Estimated by a model fitted to DFT

{"compound": "MoSi2(101) [I4/mmm]/PtSi(100) [Pnma] interface", "method": "ML-estimated r2SCAN+rVV10", "work of separation [J/m²]": 3.2}
{"compound": "PtSi(011) with an Ir(111) overlayer", "method": "ML-estimated r2SCAN+rVV10", "remark": "this method has passed no lab check, and failed one on pairs that react", "work of separation [J/m²]": 3.6}